# Output of a DFT surrogate (not first-principles results)

## BaCuDyTe₃ [No. 63], temperature: 300
ML-r²SCAN+rVV10 results
isotopically pure average lattice thermal conductivity at 300 K (r2SCAN, BTE): 1.6 W/mK

## FNbO₃Zn [No. 12], interstitial F diffusion, ion charge: -1, path: the easiest
ML-r²SCAN+U on a learned potential's paths results
activation energy for migration: 0.5 eV